an ML model of a learned potential gives a-GaSiAsSeS (atomic ratio Ga:Si:As:Se:S = 18:34:9:18:21) a mass density (ρ) of 3.5 g cm⁻³.
an ML model of a learned potential predicts that a-Al₁₈.₈La₁₂.₈Ga₈.₄O₆₀ has a mass density (ρ) of 4.4 g cm⁻³.
an ML model of a learned potential predicts that amorphous Ge13Ga17Se41S29 has a mass density (ρ) of 3.7 g cm⁻³.
an ML model of a learned potential gives a-Si₂₂.₈Sr₁₀.₈Al₂.₂Ti₁.₅O₆₂.₇ a mass density (ρ) of 3.0 g cm⁻³.